Surrogate-model predictions

Formula & Space group & System & Theory & Remark & Result \\
\hline
fluorite ceria & - & F atom occupying an O lattice site paired with a Mn atom occupying a Ce lattice site & ML-estimated HSE & - & E_bind ((F_O–Mn_Ce)^{-1} formed from F_O^{+1} + Mn_Ce^{-2}, positive if bound) 0.5 eV \\
B4 ZnO & - & sulfur-for-oxygen substitution complexed with a tellurium-for-oxygen substitution (S_O–Te_O) & ML-predicted HSE & - & E_bind (Fermi energy at mid-gap, positive if bound) 0.06 eV \\
2H-WS2 & - & chlorine-for-sulfur substitution complexed with a fluorine-for-sulfur substitution (Cl_S–F_S) & ML-estimated HSE & - & E_bind ((Cl_S–F_S)^{+2} formed from Cl_S^{+1} + F_S^{+1}, positive if bound) -0.18 eV \\
zinc blende ZnS & - & F_i diffusion, 1- charge state & surrogate HSE & - & migration barrier 1.11 eV \\
zinc blende BN & - & Br_i diffusion, 1- charge state & surrogate r²SCAN & - & migration barrier 2.61 eV \\
GaP & F-43m & vanadium migration by the interstitial mechanism, zinc-blende, charge 0 & ML-r²SCAN & - & migration barrier 1.08 eV \\
wurtzite AlN & P6_3mc, No. 186 & selenium-for-nitrogen substitution complexed with a titanium-for-aluminum substitution (Se_N–Ti_Al) & ML-HSE & - & E_bind ((Se_N–Ti_Al)^{+1} formed from Se_N^{+1} + Ti_Al^{0}, positive if bound) 0.47 eV \\
ZB GaAs & - & yttrium-for-gallium substitution complexed with manganese in an interstitial position (Y_Ga–Mn_i) & surrogate HSE & shallow levels aren't counted & charge-state transition level (+2/+1) referenced to the VBM 0.33 eV \\
bixbyite Sc2O3 & - & S_i diffusion, 2+ charge state & ML-predicted r²SCAN & - & migration barrier 1.68 eV \\
zinc blende GaSb & F-43m, No. 216 & tellurium-for-antimony substitution complexed with vanadium in an interstitial position & surrogate HSE & shallow levels aren't counted & charge-state transition level (+1/0) referenced to the VBM 0.63 eV \\
fluorite CaF2 & - & tantalum-for-calcium substitution complexed with interstitial fluorine (Ta_Ca–F_i) & ML-estimated HSE & - & E_bind (neutral defects, positive if bound) 6.71 eV \\
SiC & F-43m & O migration by the interstitial mechanism, 3C, charge -2 & ML-predicted HSE & - & migration barrier 3.1 eV \\
HfZrO4 & Pc & C on O's site next to Sr on Hf's site, an ordered alloy & estimated HSE & - & E_bind ((C_O–Sr_Hf)^{+4} formed from C_O^{+6} + Sr_Hf^{-2}, positive if bound) 2.81 eV \\
argutite (GeO2) & - & lithium-for-germanium substitution complexed with copper in an interstitial position (Li_Ge–Cu_i) & estimated HSE & - & E_bind (Fermi energy at the valence band edge, positive if bound) 1.25 eV \\
rock salt MgO & - & diffusion of the P_O-v_O complex, 1- charge state & estimated r²SCAN & - & migration barrier 5.03 eV \\
La2O3 & P-3m1 & Zr migration by the interstitial mechanism, hexagonal, charge +4 & ML-HSE & - & migration barrier 1.62 eV \\
zinc blende SiGe & - & beryllium-for-germanium substitution complexed with an indium-for-silicon substitution (Be_Ge–In_Si), compositionally ordered alloy & surrogate HSE & - & E_bind (Fermi energy at the valence band edge, positive if bound) 0.1 eV \\
wurtzite BeO & P6_3mc, No. 186 & hafnium-for-beryllium substitution complexed with a tantalum-for-beryllium substitution (Hf_Be–Ta_Be) & estimated HSE & - & E_bind ((Hf_Be–Ta_Be)^{+3} formed from Hf_Be^{+2} + Ta_Be^{+1}, positive if bound) -0.93 eV \\
rutile titanium dioxide & - & pair made of a K atom occupying a Ti lattice site and a H interstitial & ML-HSE & - & E_bind ((K_Ti–H_i)^{+1} formed from K_Ti^{0} + H_i^{+1}, positive if bound) 0.28 eV \\
monoclinic ZrO2 & P21/c & B on Zr's site next to P on O's site & ML-HSE & - & E_bind ((B_Zr–P_O)^{-2} formed from B_Zr^{-1} + P_O^{-1}, positive if bound) 1.36 eV \\
LaAlO3 & R-3c & Ga migration by the interstitial mechanism, rhombohedral, charge +3 & estimated r²SCAN & - & migration barrier 0.9 eV \\
cubic CdTe & - & phosphorus-for-tellurium substitution complexed with nitrogen in an interstitial position (P_Te–N_i) & ML-predicted HSE & - & E_bind ((P_Te–N_i)^{+1} formed from P_Te^{-1} + N_i^{+2}, positive if bound) 1.48 eV \\
zinc blende InP & - & diffusion of the Ni_In-v_In complex, 2- charge state & surrogate r²SCAN & - & migration barrier 1.99 eV \\
beta-Si3N4 & P63/m & Se on N's site next to interstitial O & estimated HSE & shallow levels aren't counted & charge-state transition level (-1/-3) referenced to the VBM 5.72 eV \\
hafnon (HfSiO4) & - & manganese-for-silicon substitution complexed with an yttrium-for-hafnium substitution (Mn_Si–Y_Hf) & surrogate HSE & shallow levels aren't counted & charge-state transition level (+1/0) under the CBM 6.2 eV \\
monoclinic HfO2 & - & arsenic-for-oxygen substitution complexed with a barium-for-hafnium substitution (As_O–Ba_Hf) & ML-predicted HSE & shallow levels aren't counted & charge-state transition level (+5/+3) referenced to the VBM 1.3 eV \\
θ-Al2O3 & - & arsenic-for-aluminum substitution complexed with hydrogen in an interstitial position (As_Al–H_i) & ML-estimated HSE & - & E_bind ((As_Al–H_i)^{-1} formed from As_Al^{0} + H_i^{-1}, positive if bound) 0.8 eV \\
α-quartz SiO2 & - & aluminum-for-silicon substitution complexed with a calcium-for-silicon substitution (Al_Si–Ca_Si) & ML-HSE & shallow levels aren't counted & charge-state transition level (+1/0) referenced to the VBM 1.11 eV \\
sphalerite ZnSe & - & fluorine-for-selenium substitution complexed with a titanium-for-zinc substitution (F_Se–Ti_Zn) & ML-estimated HSE & - & E_bind ((F_Se–Ti_Zn)^{+3} formed from F_Se^{+1} + Ti_Zn^{+2}, positive if bound) -0.59 eV \\
orthorhombic Si2N2O & Cmc2_1, No. 36 & boron-for-silicon substitution complexed with a nickel-for-silicon substitution (B_Si–Ni_Si) & surrogate HSE & - & E_bind ((B_Si–Ni_Si)^{0} formed from B_Si^{0} + Ni_Si^{0}, positive if bound) 0.88 eV \\
beta-Ga2O3 & C2/m & Zr on Ga's site next to interstitial K & surrogate HSE & - & E_bind (Fermi energy at the conduction band edge, positive if bound) -0.35 eV \\
InGaZnO4 & P2/m & Hf on In's site next to interstitial Be, an ordered alloy & ML-HSE & - & E_bind (neutral defects, positive if bound) -0.54 eV \\